Machine-learning estimates, not calculations

[surrogate r2SCAN+rVV10] Fm-3m PbSe(111) on R-3 MgTiO3(0001): work of separation per unit area = 0.83 J m⁻²
[surrogate r2SCAN+rVV10] P6_3/mmc Mg(10-11) on top of C2/c Cu6Sn5(110): work of separation per unit area = 1.77 J m⁻²
[surrogate r2SCAN+rVV10] Pd(001) bonded to C(001) (diamond structure) (remark: this method failed its lab check): interface separation energy = 3.33 J m⁻²
[surrogate r2SCAN+rVV10] C2/m Nb2Se(100) on top of Fm-3m LaN(100) (remark: this method failed a lab check: work of separation): work of separation per unit area = 1.3 J m⁻²
[surrogate r2SCAN+rVV10] Pnnm OsAs2(010) on top of F-43m ZnS(110): work of separation per unit area = 1.34 J m⁻²
[surrogate r2SCAN+rVV10] Rh(001) bonded to MgF2(100) (rutile type) (remark: this method failed a lab check: a work of adhesion's change between two substrates): interface separation energy = 0.56 J m⁻²
[surrogate r2SCAN+rVV10] Al3Sc(111) bonded to YSi(111) (CrB type) (remark: this method has passed no lab check, and failed one on pairs that react): interface separation energy = 1.99 J m⁻²
[surrogate r2SCAN+rVV10] Fddd TiGe2(111) on R3m ZrCl2(0001) (remark: this method failed a lab check: work of separation): work of separation per unit area = 0.27 J m⁻²